Nb₃Ti in contact with a-HfO₂ was studied in ML-DFT-r2SCAN (remark: a learned potential made the glass), where its unrelaxed W_sep equals 3.40 J/m2.